Output of a DFT surrogate for possibly hypothetical materials (not calculations):

- HgSn2S2 in No. 40: ML-r²SCAN+rVV10 tensile modulus 28.2 GPa